ML estimates for real and hypothetical materials:

ML-HSE06 run on F48 S7 W1 (Im3̄m), (110) surface plane, from the bulk band edges finished: IP = 11.0 eV
ML-HSE06 run on Cl6 K2 Pu1 (Fm3̄m), (110) surface plane, from the bulk band edges finished: IP = 8.1 eV
ML-r2SCAN run on CuWO4 (P-1), (001) surface, from the bulk band edges finished: IP = 7.4 eV
ML-HSE06 run on Cl2 Cu1 Ge11 H10 I1 O2 S2 (P1̄), (11̄0) surface plane, from the bulk band edges finished: IP = 5.4 eV
ML-r2SCAN run on Ba1 Lu4 O7 (C2/c), (100) surface plane, from the bulk band edges finished: IP = 4.0 eV
ML-HSE06 run on BaLaAgTe3 (Cmcm), (110) surface, from the bulk band edges finished: IP = 5.0 eV
ML-r2SCAN+rVV10 run on Hg2 In5 Rb8 Te16 V1 (P4̄2m), (112) surface plane, from the bulk band edges finished: IP = 4.7 eV
ML-r2SCAN run on Ba1 Bi2 O4 (Pmna), (010) surface plane, from the bulk band edges finished: IP = 5.0 eV
ML-HSE06 run on La3 O21 Ru3 Sr8 (P1), (010) surface plane, from the bulk band edges finished: IP = 4.6 eV
ML-HSE06 run on Ni1 P1 Se3 (C2/m), (201̄) surface plane, from the bulk band edges finished: IP = 6.1 eV
ML-r2SCAN run on ghiaraite (CaCl₂·4H₂O), (101̄) surface plane, from the bulk band edges finished: IP = 7.3 eV
ML-r2SCAN+rVV10 run on Al2PAs (I-42d), (110) surface, from the bulk band edges finished: IP = 5.7 eV
ML-r2SCAN+rVV10 run on BaCaMgP2 (Cmc21), (010) surface, from the bulk band edges finished: IP = 2.9 eV
ML-r2SCAN run on PbBiVO5 (P-1), (100) surface, from the bulk band edges finished: IP = 5.7 eV
ML-HSE06 run on Ba1 O7 Ti3 (Cmcm), (001) surface plane, from the bulk band edges finished: IP = 6.6 eV
ML-r2SCAN+rVV10 run on Mg2Cd3SeS4 (P4332), (100) surface, from the bulk band edges finished: IP = 6.3 eV
ML-r2SCAN run on Al2 O4 Sr1 (R3̄c), (101̄10) surface plane, from the bulk band edges finished: IP = 6.7 eV
ML-HSE06 run on Al1 Ca2 Nb1 O6 (I4/m), (110) surface plane, from the bulk band edges finished: IP = 6.2 eV
ML-HSE06 run on Ca1 Se2 Ti1 (R3̄m), (011̄2) surface plane, from the bulk band edges finished: IP = 4.1 eV
ML-r2SCAN run on Mn2 S4 Si1 (Pnma), (010) surface plane, from the bulk band edges finished: IP = 5.6 eV
ML-HSE06 run on Ag3ScF6 (C2/m), (100) surface, from the bulk band edges finished: IP = 7.7 eV
ML-HSE06 run on Nb1 O5 Sb1 (C2/c), (201̄) surface plane, from the bulk band edges finished: IP = 8.9 eV
ML-HSE06 run on NaGd2VO6 (P21/c), (010) surface, from the bulk band edges finished: IP = 6.9 eV
ML-HSE06 run on As2 Cs2 Pd1 (P3̄m1), (112̄0) surface plane, from the bulk band edges finished: IP = 2.7 eV
ML-r2SCAN run on LiCaNb3O6 (P-6c2), (0001) surface, from the bulk band edges finished: IP = 1.7 eV
ML-HSE06 run on Al2Ge4O11 (P-1), (1-11) surface, from the bulk band edges finished: IP = 8.7 eV
ML-r2SCAN run on B1 Be2 F2 O3 Tl1 (R32), (101̄4) surface plane, from the bulk band edges finished: IP = 7.0 eV
ML-r2SCAN run on C₇H₈N₂O₄ (P1̄), (2̄11) surface plane, from the bulk band edges finished: IP = 6.0 eV
ML-HSE06 run on Bi2 Ni1 O6 (P4₂/mnm), (100) surface plane, from the bulk band edges finished: IP = 8.5 eV
ML-HSE06 run on Br5 Co1 Cs3 (I4/mcm), (100) surface plane, from the bulk band edges finished: IP = 6.4 eV
ML-r2SCAN run on Ga1 O1 Te1 Y1 (P4/nmm), (101) surface plane, from the bulk band edges finished: IP = 3.8 eV
ML-HSE06 run on Bi2 O6 W1 (P1̄), (101̄) surface plane, from the bulk band edges finished: IP = 6.9 eV